Values estimated by a neural network for materials that may not exist (not first-principles results)

Calculations on Nb5Rh6 (space group P63/mcm) with ML-DFT (r2SCAN) yield an orientation-averaged linear expansion coefficient α(300 K) of 8 ppm/K.
Calculations on amorphous Ti62Co23Sc10Zr5 oxide with ML-DFT (r2SCAN) (remark: a learned potential made the glass) yield a DC dielectric constant of 26.